Estimated by a model fitted to DFT

| Compound | Theory | Remark | W_sep [J m⁻²] |
|---|---|---|---|
| film of TiIr₃(100) on bcc tungsten(111) | ML-r2SCAN+rVV10 | - | 5.61 |
| gold(001) in contact with aluminum phosphate (101̄2) | ML-r2SCAN+rVV10 | this method failed a lab check: a work of adhesion's change between two substrates | 0.39 |
| platinum(111) in contact with dinickel silicide (210) | ML-r2SCAN+rVV10 | this method has passed no lab check, and failed one on pairs that react | 4.21 |
| Pnma PtSi(011) on P-6m2 WN(10-10) | ML-r2SCAN+rVV10 | - | 1.5 |
| film of lanthanum oxybromide (001) on CaNb₂O₄(100) | ML-r2SCAN+rVV10 | - | 0.56 |
| Fm-3m Ag(110) on Cmcm FeAl6(001) | ML-r2SCAN+rVV10 | - | 2.34 |
| film of lithium(100) on cobalt monogermanide (110) | ML-r2SCAN+rVV10 | - | 2.25 |
| film of MnPd(101) on iron platinum (101) | ML-r2SCAN+rVV10 | - | 3.29 |